## La3Ag3Zn8 (Immm)
ML-DFT-r2SCAN results
rms Fermi velocity ⟨v_F²⟩^(1/2): 3.89 ×10⁵ m/s

## AgCu2AlSe4 (I-42m, #121)
ML-DFT-r2SCAN results
rms Fermi velocity ⟨v_F²⟩^(1/2): 2.96 ×10⁵ m/s

## Ba2Ag6Zn3 (P-62m, #189)
ML-DFT-r2SCAN results
rms Fermi velocity ⟨v_F²⟩^(1/2): 6.29 ×10⁵ m/s

## ScTi3Mn8 (Cm, #8)
ML-DFT-r2SCAN results
rms Fermi velocity ⟨v_F²⟩^(1/2): 1.69 ×10⁵ m/s

## Co4Sr3Zn (R3m, #160)
ML-DFT-r2SCAN results
rms Fermi velocity ⟨v_F²⟩^(1/2): 3.67 ×10⁵ m/s

## Ca3Pd4Ag2 (C2/m, #12)
ML-DFT-r2SCAN results
rms Fermi velocity ⟨v_F²⟩^(1/2): 6.70 ×10⁵ m/s

## La2VZnN (P4/mmm)
ML-DFT-r2SCAN results
rms Fermi velocity ⟨v_F²⟩^(1/2): 3.62 ×10⁵ m/s

## MgZr2HfC (P4/mmm, #123)
ML-DFT-r2SCAN results
rms Fermi velocity ⟨v_F²⟩^(1/2): 4.34 ×10⁵ m/s

## La2AuN4 (Cmce, #64)
ML-DFT-r2SCAN results
rms Fermi velocity ⟨v_F²⟩^(1/2): 3.87 ×10⁵ m/s

## TiCuAuIn (F-43m)
ML-DFT-r2SCAN results
rms Fermi velocity ⟨v_F²⟩^(1/2): 5.01 ×10⁵ m/s

## FPd2Si2 (C2/m, #12)
ML-DFT-r2SCAN results
rms Fermi velocity ⟨v_F²⟩^(1/2): 6.78 ×10⁵ m/s

## ordered Sr0.5Ca0.5Ag (Amm2, #38)
ML-DFT-r2SCAN results
rms Fermi velocity ⟨v_F²⟩^(1/2): 6.04 ×10⁵ m/s

## Sr2AuGe (P2_1/m, #11)
ML-DFT-r2SCAN results
rms Fermi velocity ⟨v_F²⟩^(1/2): 3.49 ×10⁵ m/s

## Ru3Si2Te2 (C2/m)
ML-DFT-r2SCAN results
rms Fermi velocity ⟨v_F²⟩^(1/2): 3.49 ×10⁵ m/s

## Ga2Pd2PtAu2 (R-3m, #166)
ML-DFT-r2SCAN results
rms Fermi velocity ⟨v_F²⟩^(1/2): 8.5 ×10⁵ m/s

## Ti2CuC2S2 (Cmcm, #63)
ML-DFT-r2SCAN results
rms Fermi velocity ⟨v_F²⟩^(1/2): 4.14 ×10⁵ m/s